A fitted model's guesses (not calculations).

With ML-HSE06, we obtain for Ce₂In₃Cu₃I₇Br₁₃ in P6₃22, No. 182 a predicted energy band gap of 2.05 eV.

Calculations on Cl substituting for O in CuGaO₂ in R3̄m, No. 166 with ML-HSE06 (remark: further charges may be stable) yield a transition level ε(+/0) measured from the VBM of 2.34 eV.

With ML-r2SCAN+rVV10, we obtain for Sb(0001)/1L PdSe₂ a work per unit area to rigidly separate the interface of 0.32 J/m2.

With ML-r2SCAN, we obtain for ZnSb₄ in I4/mmm, No. 139 a predicted energy band gap of 0.00 eV.

Calculations on Mg₂Cu₆Ga in P6̄2m, No. 189 with ML-r2SCAN+rVV10 yield a G of 38.0 GPa.

Calculations on a-SiSrOxNy (Si:Sr = 81:19, O:N = 49:51) with ML-r2SCAN with HSE06's shift (remark: a learned potential made the glass; this method failed a lab check) yield a predicted optical band gap Eg from the Tauc plot of 4.96 eV.

Calculations on the cubic Pd₁₃Te₃(100)/rhombohedral RbSmO₂(0001) contact with ML-r2SCAN+rVV10 with HSE06 band edges (remark: this method failed a lab check; 4f levels left out) yield an electron Schottky barrier of 4.14 eV.

With ML-r2SCAN, we obtain for Na₄PdSb₂Se₈ in P1̄, No. 2 a CBM effective mass of 1.25 m₀.

With ML-r2SCAN, we obtain for Cd-doped Cu at 500 K a ΔG_seg at grain boundaries of -0.51 eV.

With ML-r2SCAN+rVV10, we obtain for Au(111)/1L HfSe₂ a work per unit area to rigidly separate the interface of 0.58 J/m2.

Calculations on a-Bi₀.₅₈Nb₀.₂₈Al₀.₁₄O₁.₇₈ with ML-r2SCAN (remark: a learned potential made the glass) yield a total dielectric constant (electronic + ionic) of 25.2.

With an ML model of a learned potential, we obtain for a-Ge₀.₀₉Si₀.₁₉Sb₀.₀₈Te₀.₁₇Se₀.₄₇ a mass density ρm of 4.01 g cm⁻³.

Calculations on Hf₄ZnN₂ in R3̄m, No. 166 with ML-r2SCAN yield an average linear thermal expansivity at room temperature of 7.4 10⁻⁶/K.

With ML-HSE06 with spin–orbit coupling, we obtain for In0.9375Ga0.0625As/AlAs0.125Sb0.875 on GaAs0.875Sb0.125(001) (remark: this method failed a lab check) a conduction band lineup (second layer measured from the first layer) of 0.74 eV.

Calculations on Mg6Bi3As in P-3m1 with ML-r2SCAN+rVV10 yield a κL (avg., isotopically pure, 300 K, r2SCAN-BTE) of 0.86 W/m-K.

With ML-r2SCAN, we obtain for PaCF in R3̄m, No. 166 (temperature: 300) a κL (avg., isotopically pure, 300 K, r2SCAN-BTE) of 8.7 W/m-K.

With ML-r2SCAN, we obtain for Y12Ni5In in Immm a plasma frequency of 1.59 eV.

With ML-r2SCAN+rVV10, we obtain for Ag10GeTeS3 in Cmcm a bulk modulus K of 58 GPa.

With ML-r2SCAN+rVV10 with HSE06 band edges, we obtain for Al substituting for S in Ra₂P₂S₆ in P3̄m1, No. 164 (remark: further charges may be stable) a transition level ε(+/0) measured from the VBM of 1.62 eV.

With ML-r2SCAN, we obtain for Sr₂H₃Cl in P3̄m1, No. 164 a valence-band hole effective mass of 0.41 m₀.

Calculations on ZrCaO₃ in P6₃cm, No. 185 with ML-r2SCAN yield a high-frequency dielectric constant ε∞ of 3.84.

Calculations on Si substituting for P in CdSnAsP in I2₁2₁2₁, No. 24 with ML-r2SCAN+rVV10 with HSE06 band edges (remark: further charges may be stable) yield an acceptor ionization energy (0/−) of 0.08 eV.

Calculations on a-La₀.₂₆B₀.₄₉N₀.₀₂H₀.₂₃ (1.614 g/cm3) with ML-r2SCAN+rVV10 (remark: a learned potential made the glass) yield a Young's modulus of 62 GPa.

Calculations on amorphous Ga0.7B0.3O1.5 on GaN with ML-r2SCAN with hybrid band edges (remark: a learned potential made the glass; this method failed a lab check) yield a conduction band lineup (insulator measured from the semiconductor) of 1.27 eV.

Calculations on As-doped Al at 500 K with ML-r2SCAN yield a ΔG_seg at grain boundaries of -0.49 eV.

With ML-r2SCAN, we obtain for the WCoSb₂(0001) surface in P6₃/mmc, No. 194 an E_vac − EF of 4.62 eV.

Calculations on the tetragonal LaOF(100)/orthorhombic BaZnOS(010) heterointerface with ML-r2SCAN+rVV10 with HSE06 band edges yield a valence band lineup (film measured from the substrate) of -0.89 eV.

Calculations on Sr₂AuF₆ in Cmce, No. 64 with ML-r2SCAN yield a total (electronic + ionic) dielectric constant of 6.6.

Calculations on the V–C antisite pair in V₂Rh₂C in R3̄m, No. 166 (charge: 0) with ML-r2SCAN yield a formation energy of a close antisite pair of 4.27 eV.

With ML-r2SCAN, we obtain for Ba₄PtTi₃O₁₂ in P3m1, No. 156 a high-frequency dielectric constant ε∞ of 5.46.

Calculations on a-Si–C–N–H (28 at.% Si, 28 at.% C, 34 at.% N and 10 at.% H, 2.848 g/cm3) with ML-r2SCAN+rVV10 (remark: a learned potential made the glass) yield a Young's modulus of 254 GPa.

Calculations on the (11-2) surface of Sr4Pa3VSi12 in C2/m with ML-r2SCAN yield a specific surface energy of 1.05 J/m2.